# Neural-network predictions for known or invented materials (not calculations)

| Crystal | Space group | Functional | Δn (long-wavelength limit) |
|---|---|---|---|
| phoenicochroite (basic lead chromate) | - | ML-r2SCAN shifted to the HSE06 gap | 0.111 |
| HgPbO₂ | R3̄m | ML-r2SCAN shifted to the HSE06 gap | 0.186 |
| VAl₂Si₂O₈ | P3̄ | ML-r2SCAN+U shifted to the HSE06 gap | 0.0080 |
| C₂₀H₁₀In₂O₁₈ | P1̄ | ML-r2SCAN+rVV10 shifted to the HSE06 gap | 0.40 |
| Mn3SO8 | Cmc21 | ML-r2SCAN+U shifted to the HSE06 gap | 0.179 |
| WCu₃O₅ | Pm | ML-r2SCAN+U shifted to the HSE06 gap | 0.39 |
| HfSc₃K₃S₈ | R3̄m | ML-r2SCAN shifted to the HSE06 gap | 0.201 |
| V₈Nb₃Mg₃HfO₂₃ | P1 | ML-r2SCAN+U shifted to the HSE06 gap | 0.34 |
| SiHKZn₂ | P2₁2₁2₁ | ML-r2SCAN+rVV10 shifted to the HSE06 gap | 0.41 |
| CdRb₂H₅ | P4/mmm | ML-r2SCAN+U shifted to the HSE06 gap | 0.116 |
| Al₂La₃SbH₂O₁₁ | P1 | ML-r2SCAN shifted to the HSE06 gap | 0.0221 |
| Zr₂FeAgF₁₁ | R3̄m | ML-r2SCAN+U shifted to the HSE06 gap | 0.0145 |
| NaGaSi₂O₆ | C2 | ML-r2SCAN shifted to the HSE06 gap | 0.0165 |
| Tl₃Al₂V₃O₁₂ | Cmc2₁ | ML-r2SCAN shifted to the HSE06 gap | 0.031 |
| GdB₂O₅H | P2₁ | ML-r2SCAN+U shifted to the HSE06 gap | 0.027 |
| CrBiGeO₅ | C2/c | ML-r2SCAN+U+rVV10 shifted to the HSE06 gap | 0.064 |